Surrogate-model predictions

I4/mmm SnF4(001) on Fm-3m SrO(100) / ML-predicted r2SCAN+rVV10 / work of interfacial separation 0.4 J m-2
CoSn2(101) (I4/mcm) on Pb(110) (Fm-3m) / ML-predicted r2SCAN+rVV10 / work of interfacial separation 1.1 J m-2
SrTl(110) (Pm-3m) on PdSi(101) (Pnma) / ML-predicted r2SCAN+rVV10 / work of interfacial separation 1.9 J m-2
Nb(110)/Nb2C(01−12) (anti-CdI2 structure) interface / ML-predicted r2SCAN+rVV10 (remark: this method has passed no lab check, and failed one on pairs that react) / work of separation (WoS) 3.7 J m-2
Zn(0001) (P6_3/mmc) on CoSi(111) (P2_13) / ML-predicted r2SCAN+rVV10 / work of interfacial separation 2.7 J m-2
Fm-3m Rh(110) on F-43m CuI(110) / ML-predicted r2SCAN+rVV10 (remark: this method failed a lab check: work of separation) / work of interfacial separation 1.7 J m-2
CuZn(110) on TiO2-ended BaTiO3(001) (cubic perovskite structure) / ML-predicted r2SCAN+rVV10 (remark: this method failed a lab check: a work of adhesion's change between two substrates) / work of separation (WoS) 1.1 J m-2
Cmcm YGe(001) on Immm CsS(101) / ML-predicted r2SCAN+rVV10 (remark: this method failed a lab check: work of separation) / work of interfacial separation 1.2 J m-2